Values estimated by a neural network

When Ho2CoCuMg4 (Amm2) is calculated with ML-r²SCAN, the interband ε2 (1 eV) is 37.0.

When YOs2 (Fd-3m) is calculated with ML-r²SCAN, the interband ε2 (1 eV) is 50.8.

When SrCaPdGa (Amm2) is calculated with ML-r²SCAN, the interband ε2 (1 eV) is 25.2.

We ran ML-r²SCAN on Hf6Sc12Zn3Ni4Ir2 (Immm) and found that its interband ε2 (1 eV) is 36.9.

We ran ML-r²SCAN on Co5Mo4 (I4/mmm) and found that its interband ε2 (1 eV) is 60.

We ran ML-r²SCAN on Mg3Ga5Ru14 (R3) and found that its interband ε2 (1 eV) is 55.4.

When Cu5Zn4Y (P4/mmm) is calculated with ML-r²SCAN, the interband ε2 (1 eV) is 34.1.

We ran ML-r²SCAN on Mg8Nb4Zn2Cu8TePt (P-4m2) and found that its interband ε2 (1 eV) is 41.2.